According to ML-hybrid DFT (HSE06), Rb₂Sr₂US₆ (#12) has an estimated E$_g$ of 2.41 eV.

At the ML-HSE06+SOC level, In0.1875Ga0.8125As0.625P0.375/AlAs0.125P0.875 on GaAs0.5P0.5(110) (remark: this method failed a lab check) shows a valence-band edge of In$_{0.1875}$Ga$_{0.8125}$As$_{0.625}$P$_{0.375}$ above that of AlAs$_{0.125}$P$_{0.875}$ of 0.98 eV.